These calculated values have been blurred a little, so none is exact

ZrSiO4 (I41/amd), N on O's site next to N on O's site | approximate hybrid DFT (HSE06) | binding energy ((N_O-N_O) (q = +1) formed from N_O (q = 0) + N_O (q = +1), positive = bound): 2.31 eV
diamond cubic elemental silicon (No. 227), Sb-C pair (Sb_Si–C_i) | approximate hybrid DFT (HSE06) | binding energy ((Sb_Si-C_i) (q = +2) formed from Sb_Si (q = +1) + C_i (q = +1), positive = bound): -0.11 eV
HfZrO4 (hafnium zirconate) (No. 7), W-H pair (W_Hf–H_i), ordered alloy | approximate hybrid DFT (HSE06) | binding energy ((W_Hf-H_i) (q = +2) formed from W_Hf (q = +1) + H_i (q = +1), positive = bound): 0.04 eV
wurtzite GaN (P63mc), Al on Ga's site next to Li on Ga's site | approximate hybrid DFT (HSE06) | binding energy ((Al_Ga-Li_Ga) (q = -1) formed from Al_Ga (q = 0) + Li_Ga (q = -1), positive = bound): 0.18 eV
beta-Ga2O3 (C2/m), S on O's site next to interstitial O | approximate hybrid DFT (HSE06) (remark: S_O–O_i(+2) has rearranged away from the named sites) | binding energy ((S_O-O_i) (q = +2) formed from S_O (q = +2) + O_i (q = 0), positive = bound): 3.07 eV
sinoite (disilicon dinitride oxide), oxygen divacancy (v_O–v_O) | approximate hybrid DFT (HSE06) | binding energy ((v_O-v_O) (q = -2) formed from v_O (q = -1) + v_O (q = -1), positive = bound): 0.54 eV
rhombohedral LaAlO3 (R-3c), N on O's site next to a vacancy of Al | approximate hybrid DFT (HSE06) (remark: the host may rearrange around N_O–v_Al(+4); the host may rearrange around v_Al(+1)) | binding energy ((N_O-v_Al) (q = +4) formed from N_O (q = +3) + v_Al (q = +1), positive = bound): 7.07 eV
4H-carborundum, Mg-Si pair (Mg_Si–Si_C) | approximate hybrid DFT (HSE06) | binding energy ((Mg_Si-Si_C) (q = +3) formed from Mg_Si (q = +1) + Si_C (q = +1) + h⁺, positive = bound): 3.98 eV
alpha-aluminum(III) oxide, C-C pair (C_Al–C_Al) | approximate hybrid DFT (HSE06) (remark: C_Al–C_Al(-6) may not be converged; the host may rearrange around C_Al(-3)) | binding energy ((C_Al-C_Al) (q = -6) formed from C_Al (q = -3) + C_Al (q = -3), positive = bound): 2.95 eV
2H-MoS2 (P63/mmc), F on S's site next to a vacancy of S | approximate hybrid DFT (HSE06) (remark: F_S–v_S(+1) has its parts in two layers) | binding energy ((F_S-v_S) (q = +1) formed from F_S (q = +1) + v_S (q = 0), positive = bound): -0.29 eV
alpha-tin(II) oxide (No. 129), Ga-vacancy pair (Ga_Sn–v_O) | approximate hybrid DFT (HSE06) | binding energy (neutral defects, positive = bound): 0.13 eV
bixbyite yttrium sesquioxide, N-vacancy pair (N_O–v_Y) | approximate hybrid DFT (HSE06) (remark: N_O–v_Y(-4) may not be converged) | binding energy ((N_O-v_Y) (q = -4) formed from N_O (q = -1) + v_Y (q = -3), positive = bound): -1.54 eV
InGaZnO4 (indium gallium zinc oxide) (No. 10), vacancy-H pair (v_In–H_i), ordered alloy | approximate hybrid DFT (HSE06) | binding energy ((v_In-H_i) (q = -2) formed from v_In (q = -3) + H_i (q = +1), positive = bound): 2.28 eV
zinc-blende GaAs (F-43m), Cu on Ga's site next to Ga on As's site | approximate hybrid DFT (HSE06) (remark: Cu_Ga–Ga_As can rearrange into a lower defect) | binding energy ((Cu_Ga-Ga_As) (q = -1) formed from Cu_Ga (q = -1) + Ga_As (q = 0), positive = bound): 1.58 eV
Cu2O (Pn-3m), Zn on Cu's site next to a vacancy of O | approximate hybrid DFT (HSE06) | binding energy ((Zn_Cu-v_O) (q = 0) formed from Zn_Cu (q = 0) + v_O (q = 0), positive = bound): 0.47 eV
HfSiO4 (hafnium(IV) silicate) (No. 141), Al-vacancy pair (Al_Si–v_O) | approximate hybrid DFT (HSE06) | binding energy ((Al_Si-v_O) (q = 0) formed from Al_Si (q = -1) + v_O (q = +1), positive = bound): 1.35 eV
anatase titanium(IV) oxide (No. 141), F-vacancy pair (F_O–v_Ti) | approximate hybrid DFT (HSE06) (remark: the host may rearrange around v_Ti(0)) | binding energy (Fermi energy at mid-gap, positive = bound): 0.62 eV
2H-tungsten(IV) selenide, N-O pair (N_Se–O_Se) | approximate hybrid DFT (HSE06) | binding energy (neutral defects, positive = bound): 0.14 eV
monoclinic HfO2 (P21/c), Lu on Hf's site next to interstitial Li | approximate hybrid DFT (HSE06) (remark: some electrons of Lu_Hf–Li_i(-2) may be the host's own; some electrons of Li_i(-1) may be the host's own) | binding energy ((Lu_Hf-Li_i) (q = -2) formed from Lu_Hf (q = -1) + Li_i (q = -1), positive = bound): -0.14 eV
zinc-blende InP (F-43m), Mg on In's site next to P on In's site | approximate hybrid DFT (HSE06) | binding energy ((Mg_In-P_In) (q = -1) formed from Mg_In (q = -1) + P_In (q = 0), positive = bound): 0.22 eV
alpha-quartz silicon(IV) oxide (No. 154), Sn-F pair (Sn_Si–F_i) | approximate hybrid DFT (HSE06) (remark: Sn_Si–F_i can rearrange into a lower defect; F_i can rearrange into a lower defect) | binding energy ((Sn_Si-F_i) (q = 0) formed from Sn_Si (q = 0) + F_i (q = 0), positive = bound): 0.3 eV
h-BN (P63/mmc), C on N's site next to a vacancy of B | approximate hybrid DFT (HSE06) (remark: C_N–v_B can rearrange into a lower defect; v_B can rearrange into a lower defect) | binding energy (Fermi energy at mid-gap, positive = bound): 1.15 eV
hexagonal lanthanum sesquioxide, Si-Sr pair (Si_La–Sr_La) | approximate hybrid DFT (HSE06) | binding energy ((Si_La-Sr_La) (q = +1) formed from Si_La (q = +1) + Sr_La (q = 0), positive = bound): 0.95 eV
zinc-blende CdTe (F-43m), Cl on Te's site next to interstitial H | approximate hybrid DFT (HSE06) | binding energy (neutral defects, positive = bound): 0.81 eV
periclase (magnesium monoxide), N-Na pair (N_O–Na_Mg) | approximate hybrid DFT (HSE06) | binding energy ((N_O-Na_Mg) (q = -2) formed from N_O (q = -1) + Na_Mg (q = -1), positive = bound): -1.25 eV
wurtzite AlN (P63mc), Ti on Al's site next to Zn on Al's site | approximate hybrid DFT (HSE06) | binding energy ((Ti_Al-Zn_Al) (q = 0) formed from Ti_Al (q = +1) + Zn_Al (q = -1), positive = bound): 0.84 eV
diamond-cubic germanium (No. 227), Sb–vacancy pair (E center) (Sb_Ge–v_Ge) | approximate hybrid DFT (HSE06) | binding energy (Fermi energy at the conduction band edge, positive = bound): 1.56 eV
cubic diindium trioxide, Sn-O pair (Sn_In–O_i) | approximate hybrid DFT (HSE06) | binding energy ((Sn_In-O_i) (q = +2) formed from Sn_In (q = +1) + O_i (q = +1), positive = bound): -0.7 eV
rutile tin(IV) oxide, N-H pair (N_O–H_i) | approximate hybrid DFT (HSE06) (remark: N_O–H_i(+5) may not be converged; the host may rearrange around N_O–H_i(+5); N_O(+4) may not be converged; the host may rearrange around N_O(+4)) | binding energy ((N_O-H_i) (q = +5) formed from N_O (q = +4) + H_i (q = +1), positive = bound): -1.01 eV
2H-tungsten(IV) sulfide (No. 194), Mo-H pair (Mo_W–H_i) | approximate hybrid DFT (HSE06) | binding energy (Fermi energy at the valence band edge, positive = bound): -0.02 eV